Machine-learning estimates, not calculations

We ran estimated HSE06 on a V_Hf vacancy beside the Hf vacancy in monoclinic HfO2 in P21/c and found that its binding energy of the pair in charge state -2 is 1.62 eV.
When the Ca_Zr substitutional defect next to the Mo-on-Zr substitution in monoclinic ZrO2 in P21/c is calculated with ML-predicted HSE06, the energy lowering upon pairing, Ca_Zr(0) + Mo_Zr(+2) → Ca_Zr–Mo_Zr(+2) is 0.28 eV.
When the 1NN complex of the Sr_Ga substitutional defect with the B_Ga substitutional defect in beta-Ga2O3 is calculated with ML-HSE06, the binding energy in the neutral charge state is 1.06 eV.
We ran estimated HSE06 on the nearest-neighbour pair of an interstitial Mn atom and substitutional Sr on the C site in diamond (C) and found that its binding energy (positive if they attract) (Sr_C(-1) + Mn_i(+1) → Sr_C–Mn_i(0)) is 4.52 eV.
We ran estimated HSE06 on the nearest-neighbour pair of the Li_i defect and a single Te atom replacing Si in c-Si and found that its binding energy of the pair in charge state +2 is -0.24 eV.
When Cl on N's site next to Fe on Al's site in wurtzite AlN is calculated with surrogate HSE06, the binding energy (positive if they attract) (between neutral defects) is 2.94 eV.
We ran surrogate HSE06 on Ge substituting for C and Pd occupying one C site on neighbouring sites in 3C-SiC in F-43m and found that its binding energy (positive if they attract) (Ge_C(0) + Pd_C(0) → Ge_C–Pd_C(0)) is 0.13 eV.
We ran ML-estimated HSE06 on a nearest-neighbor pair of interstitial N and a Li atom occupying a B site in zinc-blende BAs and found that its binding energy (positive if they attract) (Li_B(-1) + N_i(0) → Li_B–N_i(-1)) is 1.37 eV.